Estimates, from a fitted model

Columns: ML-estimated Debye temperature [K]; ML-estimated formation enthalpy per atom [eV/atom]; ML-estimated average atomic volume [Å³]; ML-estimated polycrystalline bulk modulus [GPa]
HoCRh3 = 344, -0.58, 14.01, 200
CuSiTe3 = 184, -0.19, 28.0, 32
Eu3Cu4Sb4O2 = 208, -1.12, 20.6, 59
DySi2Ir3 = 360, -0.97, 15.69, 220
Yb2Nd2Ti6Lu2O21 = 512, -3.61, 11.78, 200
DySb12Hg4 = 167, -0.14, 28.4, 47
PdSi3 = 412, -0.19, 16.32, 130
ZrCoGe = 407, -0.76, 15.46, 160
HfScRe = 242, -0.35, 19.86, 130
LaOs4Ge12 = 342, -0.25, 17.37, 150
Co0.26Fe0.74Ge = 388, -0.14, 13.29, 150
Ta2FeO2 = 364, -1.61, 11.97, 240
Ho3Al2SiMn3 = 326, -0.50, 19.58, 80
TiPdS = 319, -1.01, 15.18, 140
GeC6 = 1314, 0.32, 7.42, 300
Ca0.97Zr0.4888Hf0.0312Si1.5O5 = 594, -3.41, 12.64, 130
Fe3Ge2 = 373, -0.13, 13.12, 130
Cr0.363Fe0.847Te2 = 206, -0.23, 22.7, 46
YbAgPd4 (space group F-43m) = 247, -0.48, 16.86, 140
Ba2CuWS6 = 234, -1.36, 23.6, 47
NaAs2Te2 = 161, -0.31, 29.1, 23
HoCdGePd = 246, -0.77, 19.37, 100
Ni0.62Cu0.38 = 413, -0.02, 11.19, 170
FeSe0.2408S0.7222 = 268, -0.50, 16.73, 51